compound & symmetry & functional & phonon-limited resistivity at 300 K [μΩ cm] \\
\hline
As1 Co1 Sn2 & Immm, No. 71 & ML-PBEsol with spin–orbit coupling & 34.4 \\
Dy1 Hf5 Rh4 & R-3m, No. 166 & ML-DFT (r2SCAN) & 49 \\
Cr1 W3 & Immm, No. 71 & ML-DFT (r2SCAN) & 6.7 \\
Ag9 Ca3 Hg4 Pd8 & Cmm2, No. 35 & ML-DFT (r2SCAN) & 12.2 \\
Al1 Cu3 Ga3 & P-3m1, No. 164 & ML-DFT (r2SCAN) & 8.5 \\
Lu3 Si4 & Cmcm, No. 63 & ML-DFT-PBEsol & 35.0 \\
N3 Ta1 Ti2 & P2/m, No. 10 & ML-DFT (r2SCAN) & 27.8 \\
H2 Mg2 Pd1 Rb6 & I4/mmm, No. 139 & ML-DFT (r2SCAN) & 35.0 \\
Ca21Cu11Si14NiGe21 & P4/nmm & ML-DFT-PBEsol & 36.2 \\
Co2 La1 Si2 & P-3c1, No. 165 & ML-PBEsol with spin–orbit coupling & 24.0 \\
La5 Pd3 Sn1 Sr15 & Cmmm, No. 65 & ML-DFT (r2SCAN) & 121 \\
Al3 Ni2 & P-3m1, No. 164 & ML-DFT (r2SCAN) & 5.1 \\
Sc5KS4 & Immm & ML-DFT (r2SCAN) & 65 \\
Ho2 In3 V1 Zr2 & P4/mmm, No. 123 & ML-DFT-PBEsol & 71 \\
Pd3 Ta1 & I4/mmm, No. 139 & ML-PBEsol with spin–orbit coupling & 11.2 \\
Cu2 Te3 Tl1 & Cmmm, No. 65 & ML-DFT (r2SCAN) & 54 \\
As1 Mn1 W1 & Pnma, No. 62 & ML-DFT (r2SCAN) & 85 \\
Ni1 Pd5 & P-62m, No. 189 & ML-DFT-PBEsol & 9.8 \\
Zr4TaNb3N8 & I4/m & ML-DFT-PBEsol & 25.6 \\
Au2 Nb1 Sn2 Th1 & P-6m2, No. 187 & ML-DFT (r2SCAN) & 83 \\
Y12MgMn7N24 & I4/mmm & ML-PBEsol with spin–orbit coupling & 90 \\
Ca6Al2Si & R-3 & ML-DFT (r2SCAN) & 90 \\
C6 Ti1 Zr5 & C2/m, No. 12 & ML-DFT (r2SCAN) & 20.0 \\
MoIr3 & P63/mmc & ML-DFT (r2SCAN) & 15.2 \\
Hf1 Ir1 La1 Zn1 & C2/m, No. 12 & ML-PBEsol with spin–orbit coupling & 81 \\
ZrCrAt2 & R-3m & ML-DFT (r2SCAN) & 119 \\
Al6 Ca1 Mg2 Pt3 & Pm, No. 6 & ML-PBEsol with spin–orbit coupling & 18.8 \\
Pt2 Sn1 Zr1 & Fm-3m, No. 225 & ML-DFT (r2SCAN) & 77 \\
C1 Cu2 Se3 & C2, No. 5 & ML-DFT (r2SCAN) & 61 \\
Au3 Ca3 Pt1 & C2/m, No. 12 & ML-DFT (r2SCAN) & 19.7 \\
Au1 Fe2 Li1 Ni2 & P2/m, No. 10 & ML-DFT (r2SCAN) & 8.1 \\
Bi4 Sb7 Sr6 & R3, No. 146 & ML-PBEsol with spin–orbit coupling & 156 \\